Formula, Theory, Barrier height ΦBn [eV]
Cu (111) in contact with wurtzite-type BeO (10−10), ML-r²SCAN+rVV10 with HSE06 band edges, 5.34
Ti (0001) in contact with X2 oxyorthosilicate-type Y₂SiO₅ (001), ML-r²SCAN+rVV10 with HSE06 band edges, 2.07
AgMg (110) in contact with orthorhombic perovskite-type LaGaO₃ (010), ML-r²SCAN+rVV10 with HSE06 band edges, 2.24
K (110) in contact with lithiophosphate-type Li₃PO₄ (010), ML-r²SCAN+rVV10 with HSE06 band edges, 2.44
Ta (110) in contact with BN (110) (zinc blende type), ML-r²SCAN+rVV10 with HSE06 band edges, 3.26
Bi (0001) in contact with rutile-type MgF₂ (101), ML-r²SCAN+rVV10 with HSE06 band edges, 3.06
Cr (110) in contact with fluorite-type CdF₂ (110), ML-r²SCAN+rVV10 with HSE06 band edges, -0.06
La(111) on BaSO4(100) (baryte structure), ML-r²SCAN+rVV10 with HSE06 band edges, 2.03
Nb(110) on CaMoO4(001) (scheelite structure), ML-r²SCAN+rVV10 with HSE06 band edges, 0.56
Tl (0001) in contact with Zr-terminated orthorhombic perovskite-type SrZrO₃ (101), ML-r²SCAN+rVV10 with HSE06 band edges, 1.77
TiAl (101) in contact with fluorite-type PbF₂ (111), ML-r²SCAN+rVV10 with HSE06 band edges, 1.94
Co(0001) on HfO2(110) (polar orthorhombic hafnia structure), ML-r²SCAN+rVV10 with HSE06 band edges, 2.76
Ta (110) in contact with scheelite-type CaWO₄ (001), ML-r²SCAN+rVV10 with HSE06 band edges, 1.18
Sb (0001) in contact with orthorhombic perovskite-type LaScO₃ (010), ML-r²SCAN+rVV10 with HSE06 band edges, 2.94
W (110) in contact with zircon-type YVO₄ (100), ML-r²SCAN+rVV10 with HSE06 band edges, 0.39
Ir(111) on Sc2O3(110) (bixbyite structure), ML-r²SCAN+rVV10 with HSE06 band edges, 2.77
CuZn (110) in contact with litharge-type SnO (001), ML-r²SCAN+rVV10 with HSE06 band edges, -0.26
CoAl (110) in contact with β-NaFeO2-type LiGaO₂ (010), ML-r²SCAN+rVV10 with HSE06 band edges, 1.30
Au(111) on CaF2(111) (fluorite structure), ML-r²SCAN+rVV10 with HSE06 band edges, 4.79
Co (0001) in contact with rutile-type ZnF₂ (100), ML-r²SCAN+rVV10 with HSE06 band edges, 1.90
Na (110) in contact with M′-fergusonite-type YTaO₄ (−111), ML-r²SCAN+rVV10 with HSE06 band edges, 0.67
Al₃Sc (111) in contact with In₂O₃ (0001) (corundum type), ML-r²SCAN+rVV10 with HSE06 band edges, -0.72
Sb(0001) on Y2Si2O7(110) (thortveitite structure), ML-r²SCAN+rVV10 with HSE06 band edges, 3.32
Pd (111) in contact with rutile-type SnO₂ (100), ML-r²SCAN+rVV10 with HSE06 band edges, 0.09
Ti(0001) on Mg2SiO4(100) (olivine structure), ML-r²SCAN+rVV10 with HSE06 band edges, 2.07
Os (0001) in contact with rock salt-type KCl (110), ML-r²SCAN+rVV10 with HSE06 band edges, 2.87
CuPd(110) on K-ended KMgF3(001) (cubic perovskite structure), ML-r²SCAN+rVV10 with HSE06 band edges, 5.57
Zn (0001) in contact with TiO₂ (100) (rutile type), ML-r²SCAN+rVV10 with HSE06 band edges, 0.31
Zn (0001) in contact with matlockite-type LaOBr (001), ML-r²SCAN+rVV10 with HSE06 band edges, 1.53
Pt(001) on SnO2(110) (rutile structure), ML-r²SCAN+rVV10 with HSE06 band edges, 0.23
Mo (110) in contact with fluorite-type CeO₂ (110), ML-r²SCAN+rVV10 with HSE06 band edges, 0.57
Mo (110) in contact with litharge-type SnO (001), ML-r²SCAN+rVV10 with HSE06 band edges, -0.12